# A fitted model's guesses for real and hypothetical materials

According to ML-r²SCAN with HSE06 band edges, the GaAs(001)/Er5Si3 interface (remark: this method failed a lab check; 4f levels left out) has a barrier height Φ_Bn of 0.3 eV.
According to ML-DFT (r2SCAN), PbBiAg4FeS6 (Pmc2_1, no. 26) has an electron effective mass of 5 mₑ.